LiPd2Ga (P4/mmm), Pd and Ga on each other's sites, charge: 0
functional: ML-r²SCAN
energy to exchange two nearby atoms: 1.70 eV

AlZnPSe (#160), single Al ↔ Zn site swap, charge: 0
functional: ML-r²SCAN
energy to exchange two nearby atoms: 0.49 eV

CaSnTeO6 (P312), Sn and Te on each other's sites, charge: 0
functional: ML-r²SCAN
energy to exchange two nearby atoms: 1.82 eV

MoSc7N8 (#65), single Mo ↔ Sc site swap, charge: 0
functional: ML-r²SCAN
energy to exchange two nearby atoms: 0.77 eV

A15 NiV3, single Ni ↔ V site swap, charge: 0
functional: ML-r²SCAN
energy to exchange two nearby atoms: 0.63 eV

GaTa12Zr3C8 (#194), single Ga ↔ Ta site swap, charge: 0
functional: ML-r²SCAN
energy to exchange two nearby atoms: 3.98 eV

Y6Si3SeS2 (#12), single Si ↔ Y site swap, charge: 0
functional: ML-r²SCAN
energy to exchange two nearby atoms: 7.21 eV

CrWP (#62), single Cr ↔ W site swap, charge: 0
functional: ML-r²SCAN
energy to exchange two nearby atoms: 0.63 eV

V2TiO7 (#205), single Ti ↔ V site swap, charge: 0
functional: ML-r²SCAN
energy to exchange two nearby atoms: 1.49 eV

InTa3Nb6 (#164), single Ta ↔ In site swap, charge: 0
functional: ML-r²SCAN
energy to exchange two nearby atoms: -0.09 eV

BeV5CoNiPt6 (P3m1), Be and Pt on each other's sites, charge: 0
functional: ML-r²SCAN
energy to exchange two nearby atoms: 0.24 eV

AlFePa (#189), single Pa ↔ Fe site swap, charge: 0
functional: ML-r²SCAN
energy to exchange two nearby atoms: 1.64 eV